# A fitted model's guesses

formula, space group, case, functional, remark, result
"junction between HgZnS (Hg fraction 0.3125) and ZnS₀.₂₅Se₀.₀₆₂₅Te₀.₆₈₇₅, strained to InP (001)", -, -, ML-HSE06+SOC, this method failed a lab check, E_v(Hg₀.₃₁₂₅Zn₀.₆₈₇₅S) - E_v(ZnS₀.₂₅Se₀.₀₆₂₅Te₀.₆₈₇₅) -0.7 eV
amorphous Rh0.6Si0.4O1.7 on 4H-SiC, -, -, ML-r2SCAN with hybrid band edges, a learned potential made the glass; this method failed a lab check, ΔE_c (barrier for electrons) 0.5 eV
K₂Ca(SO₃)₂, "R3̄m, #166", -, ML-HSE06, -, predicted bandgap energy 6.4 eV
Ti2Nb9V3Cr10, P4/mmm, -, ML-PBEsol, -, enthalpy of formation 0.0 eV atom⁻¹
Sr2Bi2O7, Pnc2, -, ML-HSE06, -, clamped-ion dielectric permittivity ε(∞) 4.6
W4CoFe3, Pmm2, -, ML-r²SCAN, -, predicted bandgap energy 0.0 eV
Ca₉Ga₃CuB₂N₁₂, "Cmcm, #63", N vacancy, ML-DD-RSH-CAM, further charges may be stable, (−1/0) CTL above the VBM 2.1 eV
amorphous B2Si2O7 on 4H-SiC, -, -, ML-r2SCAN with hybrid band edges, a learned potential made the glass; this method failed a lab check, ΔE_c (barrier for electrons) 3.6 eV
VW deposited on a-Al₂O₃, -, -, ML-r²SCAN, a learned potential made the glass, unrelaxed work of adhesion 2.8 J m⁻²
"amorphous germanium-arsenic-tellurium-selenium (27 at.% Ge, 35 at.% As, 3 at.% Te and 35 at.% Se)", -, -, ML-r2SCAN+D3, a learned potential made the glass, formation energy 0.0 eV atom⁻¹
La₂RhAu(001) surface, "P2₁/m, #11", -, ML-RPBE, -, DFT-RPBE adsorption energy E_ads of H -0.5 eV
Mo, I-43m, dilute Ge solute, ML-r²SCAN, -, heat of solution ΔH_sol from the pure element -0.1 eV
Hf, P63/mmc, dilute Mo solute, ML-r²SCAN, -, heat of solution ΔH_sol from the pure element 1.2 eV
Nb₂IrB₂, "Immm, #71", -, ML-r²SCAN, -, enthalpy of formation -0.7 eV atom⁻¹
Mn7Ge12MoPd14, R-3m, (01-12) surface, ML-r²SCAN, -, E_surf 1.1 J m⁻²
CaZrO₃ (calcium zirconium oxide), "Pnma, #62", interstitial Cl atom, "an ML model of the study of a defect (r2SCAN, against HSE06's band edges)", further charges may be stable, ΔE_f of the defect at midgap under optimal growth conditions for its formation 4.5 eV
Nb₃Cr₃O, "Fd3̄m, #227", "neutral O vacancy, O-rich regime", ML-r²SCAN, -, ΔE_f 5.2 eV
V₃SP(130) surface, "Cmcm, #63", -, ML-RPBE, -, DFT-RPBE adsorption energy E_ads of H -0.5 eV
Ba₇Rh(BO₃)₆, "R3̄, #148", -, ML-r²SCAN, -, enthalpy of formation -2.8 eV atom⁻¹
single-layer GeSe in contact with Pd (100), -, -, ML-r2SCAN+rVV10, -, rigid work of separation 2.9 J m⁻²
C₂₄H₃₂FeN₂O₁₀, "P1̄, #2", -, ML-r2SCAN+rVV10, -, conduction-band effective mass 6 m0
PdSc₄Bi(111) surface, "F4̄3m, #216", -, ML-r²SCAN, -, E_surf 1.1 J m⁻²
Na2CoTeO6, Cc, -, ML-r2SCAN+U, -, enthalpy of formation -1.4 eV atom⁻¹
BaCa(CO₃)₂ (barium calcium carbonate), "P321, #150", "Li-on-Ca substitution, in the growth regime where the defect forms most readily", ML-r2SCAN with HSE06 band edges, further charges may be stable, defect formation energy with E_F halfway between the VBM and CBM -0.3 eV
Cr₂Se₃ (dichromium triselenide), "R3̄c, #167", (0001) surface, ML-r2SCAN+rVV10, -, VBM depth below vacuum 5.6 eV
Sr2ReAs3Pb2O12, Im-3m, -, ML-r2SCAN+U, -, m_h* 2.5 m0
SbTi deposited on a-ZrO₂, -, -, ML-r²SCAN, a learned potential made the glass; this method failed a lab check, gate electrode EWF 3.9 eV
Ba₃CaY₂MgSn₅O₁₈(100) surface, "P2₁/m, #11", -, ML-r²SCAN, -, E_surf 1.0 J m⁻²
BeNi deposited on a-SiO₂, -, -, ML-r²SCAN, a learned potential made the glass, unrelaxed work of adhesion 1.3 J m⁻²
La₃GaAg₂As₆P₄, "Cm, #8", -, ML-r2SCAN+rVV10, -, enthalpy of formation -0.7 eV atom⁻¹
Pd₄RuTa₃Bi₄, "Ibam, #72", -, ML-r2SCAN+rVV10, -, rigidity modulus 26 GPa
SnTe2O6, Ibam, -, ML-HSE06, -, predicted bandgap energy 4.7 eV